film of AgMg(110) on rock salt-structured KCl(110) by ML-r2SCAN+rVV10 with HSE06 band edges => electron barrier 2.03 eV